Machine-learning estimates for materials that may not exist (not simulated directly).

* monoclinic Fe2Ni3Pt2 (space group C2/m), neutral vacant nickel site (VNi), Ni-rich limit: ML-r²SCAN energy of formation 1.34 eV
* orthorhombic Sr4Pb4Si2Se9 (space group Pbam), paired Pb-on-Se and Se-on-Pb antisites, charge: 0: ML-r²SCAN+rVV10 ΔE for site exchange of a nearby atom pair 3.14 eV